## HfSiO4 covered by NbTc
ML-DFT-r2SCAN results
remark: a learned potential made the glass; this method failed a lab check
WF_eff: 4.14 eV